Output of a DFT surrogate for real and hypothetical materials.

SrSnO3 (strontium tin oxide) in Imma, (101) slab | ML-BEEF-vdW, on RPBE's structures | adsorption energy ΔE_O calculated with the BEEF-vdW functional: 2.05 eV
GaNiFeTa in F-43m | ML-r²SCAN | Drude plasma frequency: 1.88 eV